- In0.625Al0.0625Ga0.3125As0.8125Sb0.1875/In0.4375Al0.125Ga0.4375As on InP(001): ML-HSE06 with spin–orbit coupling (remark: this method failed a lab check) hole barrier from the first layer into the second 0.31 eV
- Ga0.3125In0.6875As/MgTe0.5625S0.4375 heterojunction grown on InP(001): ML-HSE06 with spin–orbit coupling (remark: this method failed a lab check) hole barrier from the first layer into the second 0.77 eV
- In0.3125Ga0.6875As0.375P0.625/AlAs0.6875P0.1875Sb0.125 heterojunction grown on GaAs(001): ML-HSE06 with spin–orbit coupling (remark: this method failed a lab check) hole barrier from the first layer into the second 0.09 eV
- Ga0.375In0.625As/GaP0.6875As0.3125 heterojunction grown on In0.3125Al0.6875P(001): ML-HSE06 with spin–orbit coupling (remark: this method failed a lab check) hole barrier from the first layer into the second 0.52 eV
- Cd0.625Zn0.375Se/MgSe heterojunction grown on InAs(001): ML-HSE06 with spin–orbit coupling (remark: this method failed a lab check) hole barrier from the first layer into the second 0.81 eV
- Hg0.125Cd0.6875Mg0.1875Te/MgS heterojunction grown on Hg0.5Cd0.5Te(001): ML-HSE06 with spin–orbit coupling (remark: this method failed a lab check) hole barrier from the first layer into the second 1.51 eV
- Mg0.375Zn0.625O/Al0.3125Ga0.6875N on Cd0.25Zn0.75O(0001): ML-HSE06 with spin–orbit coupling (remark: this method failed a lab check) hole barrier from the first layer into the second -0.18 eV
- Hg0.4375Cd0.5625Te/MgSe0.25Te0.75 on CdTe(001): ML-HSE06 with spin–orbit coupling (remark: this method failed a lab check) hole barrier from the first layer into the second 0.86 eV